* amorphous Hf60Ta28Al12 oxide: ML-r2SCAN+rVV10 (remark: a learned potential made the glass) modulus of elasticity 134 GPa